Estimates, from a fitted model

Columns: ML-estimated E_g [electron volts]; ML-estimated highest phonon frequency [cm⁻¹]; ML-estimated Debye temperature [kelvin]
S0.3W0.7O2, 2.24 1000 290
Fe$_{2}$PbBr$_{2}$O$_{2}$ [I4/mmm, tetragonal], 2.24 590 190
Rh$_{2}$WS$_{6}$, 1.31 450 340
In$_{2}$SiAg$_{2}$O$_{6}$, 2.80 920 320
BiLa$_{2}$Te$_{4}$, 0.15 140 190
RbBiSe$_{4}$ [P4/nbm, tetragonal], 1.32 240 150
Na1.9H0.1SnO3, 3.98 780 470
K4BaP6O18, 7.12 1200 360
Ag2Mo0.15S0.85O4, 3.50 1100 200
SbS$_{2}$F, 2.08 450 200
IBiS$_{3}$, 1.45 400 160
Zn$_{0.93}$Hg$_{0.07}$Te, 1.88 190 210
Sr$_{2}$GeS$_{4}$, 3.11 420 260
Mo$_{0.96}$Se$_{0.04}$O$_{3}$, 2.92 1000 400
InAg(MoO4)2, 2.76 910 300
CrEr$_{0.8}$O$_{3}$Y$_{0.2}$, 3.15 720 550
Ca2P2S5.3Se0.7, 3.40 590 280
In$_{1.97}$Sn$_{0.03}$O$_{3}$, 3.47 660 420
GeSb, 0.63 210 220
InAs$_{0.97}$Sb$_{0.03}$, 0.37 220 240
RhBr$_{0.9}$F$_{2.1}$, 1.92 500 240
V$_{0.08}$Mo$_{0.92}$S$_{2}$, 1.71 470 320
Sn$_{0.1}$Ge$_{0.9}$S, 1.51 340 260
Sr$_{3}$CaTa$_{2}$O$_{9}$, 4.61 850 430
ScGaNiO$_{4}$, 3.71 720 560
InSnPSe, 0.65 300 200
CaZrS2.45O0.55, 2.43 510 360
Nd$_{4}$Au$_{2}$Se$_{9}$, 1.14 210 220
NaTlSe$_{2}$, 1.52 210 160
Ba$_{3}$Dy$_{0.99}$Yb$_{0.01}$Ru$_{2}$O$_{9}$, 0.79 780 370
SnPb$_{2}$O$_{3}$, 1.35 480 210
NaNbPS$_{6}$, 2.06 620 220